Machine-learning estimates for real and hypothetical materials (not simulated directly)

triclinic Cu3GeO5 (P-1); ML-r²SCAN; bulk elastic modulus: 108 GPa
Ge/Al0.5Ga0.5As on GaP(110); ML-HSE06+SOC (remark: this method failed a lab check); conduction band offset ΔE_c (positive if lower in the first layer): 0.1 eV